Approximate values from a learned model for possibly hypothetical materials:

V2Sc [I4/m] by ML-r²SCAN → ΔH_f 0.08 eV atom⁻¹
gallium telluride monolayer contacted by indium(001) by ML-r²SCAN+rVV10 with HSE06 band edges (remark: this method failed a lab check) → n-type Schottky barrier 0.51 eV
ordered TaAl1.2Ga0.8Ni [P4/mmm] by ML-r²SCAN → unscreened plasma frequency 2.90 eV
RuIrAs2(011) [P21/m] by ML-RPBE → RPBE-calculated hydrogen adsorption energy ΔE_H* -0.17 eV